Estimated by a model fitted to DFT

compound, method, remark, W_sep [J/m^2]
HgIn(10-14) (R-3m) with a TaB(111) (Cmcm) overlayer, ML-r2SCAN+rVV10, -, 1.99
CuAlO2(10-10) (P6_3/mmc) with a PbTiO3(100) (Pm-3m) overlayer, ML-r2SCAN+rVV10, -, 1.07
YSb(100) (Fm-3m) with a VB(010) (Cmcm) overlayer, ML-r2SCAN+rVV10, -, 3.11
LaRu2(110) (Fd-3m) with a TmMg(100) (Pm-3m) overlayer, ML-r2SCAN+rVV10, -, 3.52
NbB2(0001) (P6/mmm) with a Cu3Sn(100) (Pmmn) overlayer, ML-r2SCAN+rVV10, -, 3.73
InTaO4(010) (P2/c) with an IrP3(100) (Im-3) overlayer, ML-r2SCAN+rVV10, -, 0.83
KZnF3(110) (Pm-3m) with a Li2Te(110) (Fm-3m) overlayer, ML-r2SCAN+rVV10, -, 0.77
Ti8C5(01-15) (R-3m) with a FePd(101) (P4/mmm) overlayer, ML-r2SCAN+rVV10, -, 3.27
Ba2ZnBi2(011) (Ibam) with a ZrW2(110) (Fd-3m) overlayer, ML-r2SCAN+rVV10, this method failed a lab check: work of separation, 2.05
ZrGeO4(001) (I4_1/a) with a MoB(001) (I4_1/amd) overlayer, ML-r2SCAN+rVV10, this method failed a lab check: work of separation, 1.22
HfS3(001) (P2_1/m) with a BaI2(001) (Pnma) overlayer, ML-r2SCAN+rVV10, -, 0.23
RuO2(100) (P4_2/mnm) with a Ta(110) (Im-3m) overlayer, ML-r2SCAN+rVV10, -, 5.36
GaN(10-10) (P6_3mc) with a MoSi2(001) (I4/mmm) overlayer, ML-r2SCAN+rVV10, this method failed a lab check: work of separation, 2.79
Pm-3m CoGa(110) on P212121 BaGeO3(001), ML-r2SCAN+rVV10, this method failed a lab check: work of separation, 0.57
Fm-3m Cu(111) on Immm Rb2PtS2(001), ML-r2SCAN+rVV10, this method failed a lab check: work of separation, 0.55
Sn(110) (I4_1/amd) with a Ti(10-10) (P6_3/mmc) overlayer, ML-r2SCAN+rVV10, -, 3.18
SrF2(110) (Fm-3m) with a NdGa2(10-11) (P6/mmm) overlayer, ML-r2SCAN+rVV10, this method failed a lab check: work of separation, 0.8
spinel-type MgAl2O4(001) with a Ba(110) overlayer, ML-r2SCAN+rVV10, this method failed a lab check: a work of adhesion's change between two substrates, 0.5
NbN(10-10) (P-6m2) with a CaTi2O4(001) (Cmcm) overlayer, ML-r2SCAN+rVV10, -, 2.18
MgB4(101) (Pnma) with a Na3OCl(100) (Pm-3m) overlayer, ML-r2SCAN+rVV10, -, 2.09
FeB(001) (Pnma) with a NiAs(10-11) (P6_3/mmc) overlayer, ML-r2SCAN+rVV10, -, 2.78
Imma BaAg2(011) on Pnnm PtGe2(010), ML-r2SCAN+rVV10, -, 1.51
InGaO3(0001) (P6_3/mmc) with a RhTe(10-10) (P6_3/mmc) overlayer, ML-r2SCAN+rVV10, this method failed a lab check: work of separation, 0.74
Fm-3m Co2FeAl(111) on I4/mmm K2MgH4(001), ML-r2SCAN+rVV10, this method failed a lab check: work of separation, 0.55